Estimates, from a fitted model

ML-estimated Poisson's ratio:
Ag₀.₅₇Ge₀.₄₃: 0.35
Ru(FeAu)6: 0.34
TeAl: 0.25
Gd₂BaAl₂S₇: 0.28
LaNd₂NbO₇: 0.27
FeN₁₂: 0.32
Ti₃Al₁.₀₂Ga₀.₀₈C₁.₈: 0.19
Ti₃Si₀.₂₉Ge₀.₇₁C₂: 0.20
Rh5Ge3: 0.35
PbH₁₂C₄Cd: 0.29
BeCN4Zr4: 0.22
ZnTiNi₂Sn₂: 0.29
Y₃Sn₂: 0.22
NaMgCl3: 0.28
Re₀.₂₃Mo₀.₇₇C: 0.23
Ti2Zr3P2N3: 0.25
Sm₀.₉₆Gd₀.₀₄SbO₄: 0.30
Ba0.92Ni4Sb3.45Sn8.55: 0.29
Cr₂CN: 0.24
Ni₆Sn₅: 0.31
TaCeV (Im-3m): 0.34
NiBr₀.₆₆₅Mn₀.₄₅Zn₀.₀₅Sb: 0.30
MgAl₂: 0.30
Cu₂Ga₀.₀₈Ge₀.₉₂Se₃: 0.27
Ge₂SBr₆O₈ (I4₁/amd): 0.29
Ti₃B₄AlCo₂C: 0.20
LiZnHf₆N (P2₁2₁2₁): 0.27
P₀.₃Br₀.₇ (P6₃/mmc): 0.25
Ta₂Os₄O₁₃: 0.33
HfCNO: 0.35
ScTi (Im-3m): 0.31
Ti₄GaN₃: 0.22